Estimates for ideal, clean interfaces

## V$_3$Si(111) [Pm$\bar{3}$n]/Na(111) [Im$\bar{3}$m] interface
estimated r2SCAN+rVV10 results
W$_{sep}$: 1.3 J m⁻²

## MoO$_2$(101) [P4$_2$/mnm]/Mg(10$\bar{1}$1) [P6$_3$/mmc] interface
estimated r2SCAN+rVV10 results
W$_{sep}$: 2.1 J m⁻²